Properties predicted by machine learning for real and hypothetical materials (not first-principles results)

According to ML-hybrid DFT (HSE06), Sr3Al2WO9 (space group No. 8) has a high-frequency dielectric constant ε∞ of 3.88. According to ML-hybrid DFT (HSE06), Co3(TbO3)2 (space group Pnnm) has a high-frequency dielectric constant ε∞ of 4.25. At the ML-DFT (r2SCAN) level, CaCu2S2 (space group No. 62) shows a r2SCAN electronic dielectric constant of 8.1. At the ML-hybrid DFT (HSE06) level, SnPr2Se4 (space group No. 122) shows a high-frequency dielectric constant ε∞ of 10.4. At the ML-DFT (r2SCAN) level, RhAsS (space group No. 198) shows a r2SCAN electronic dielectric constant of 16.9. According to ML-hybrid DFT (HSE06), LiGeBr3 (space group No. 160) has a high-frequency dielectric constant ε∞ of 4.55. At the ML-DFT (r2SCAN) level, Rb7NaAc2Y2S10 (space group P21) shows a r2SCAN electronic dielectric constant of 3.92. At the ML-DFT (r2SCAN) level, LaAg(CO3)2 (space group C2/c) shows a r2SCAN electronic dielectric constant of 3.13. At the ML-hybrid DFT (HSE06) level, CaGaSe2 (space group No. 8) shows a high-frequency dielectric constant ε∞ of 6.75. According to ML-DFT (r2SCAN), CaGa2SnN4 (space group No. 121) has a r2SCAN electronic dielectric constant of 6.14. At the ML-DFT (r2SCAN) level, Rb4BrCl3 (space group No. 2) shows a r2SCAN electronic dielectric constant of 2.31. At the ML-hybrid DFT (HSE06) level, W3MoSe8 (space group P-6m2) shows a high-frequency dielectric constant ε∞ of 11.8.